Estimated by a model fitted to DFT

At the ML-estimated r2SCAN+rVV10 level, Im-3m Ta(110) on Pnma Ca2SiO4(100) (remark: this method failed a lab check: work of separation) shows a work of interfacial separation of 1.02 J m⁻².

At the ML-estimated r2SCAN+rVV10 level, the FeB(210)/Sr2Nb5O9(001) interface shows a work of interfacial separation of 1.69 J m⁻².

At the ML-estimated r2SCAN+rVV10 level, the Ti4O5(100)/BaMoO4(101) interface (remark: this method failed a lab check: work of separation) shows a work of interfacial separation of 1.38 J m⁻².

According to ML-estimated r2SCAN+rVV10, the PdGe(101)/Tc(0001) interface has a work of interfacial separation of 3.52 J m⁻².

According to ML-estimated r2SCAN+rVV10, the CoSn(0001)/AgI(111)B interface (remark: this method failed a lab check: work of separation) has a work of interfacial separation of 1.26 J m⁻².

According to ML-estimated r2SCAN+rVV10, Cmcm CsCuO(100) on Pm-3m Ca3SnO(110) has a work of interfacial separation of 0.7 J m⁻².

According to ML-estimated r2SCAN+rVV10, the Ti6Ge5(010)/CoB(210) interface has a work of interfacial separation of 2.96 J m⁻².

At the ML-estimated r2SCAN+rVV10 level, the PbTe(100)/SiC2N4(110) interface shows a work of interfacial separation of 0.22 J m⁻².

At the ML-estimated r2SCAN+rVV10 level, P-421c Pd4S(100) on Pm-3m Pd3Sn(110) shows a work of interfacial separation of 2.99 J m⁻².

At the ML-estimated r2SCAN+rVV10 level, the YScO3(100)/MgGeP2(110) interface shows a work of interfacial separation of 1.49 J m⁻².

At the ML-estimated r2SCAN+rVV10 level, the Ni2In3(10-10)/ZrIr3(100) interface shows a work of interfacial separation of 3.81 J m⁻².

According to ML-estimated r2SCAN+rVV10, the Cr3Si(100)/ScGe(111) interface has a work of interfacial separation of 3.16 J m⁻².

According to ML-estimated r2SCAN+rVV10, Pnma Co2Si(001) on R-3c InF3(11-20) (remark: this method failed a lab check: work of separation) has a work of interfacial separation of 1.4 J m⁻².

At the ML-estimated r2SCAN+rVV10 level, the TaN(11-20) (P-6m2)/YSe(100) interface shows a work of interfacial separation of 1.94 J m⁻².

At the ML-estimated r2SCAN+rVV10 level, the LaSe(100)/FeAs2(010) interface (remark: this method failed a lab check: work of separation) shows a work of interfacial separation of 1.47 J m⁻².

According to ML-estimated r2SCAN+rVV10, the TaB(010)/SrF2(110) interface (remark: this method failed a lab check: work of separation) has a work of interfacial separation of 0.79 J m⁻².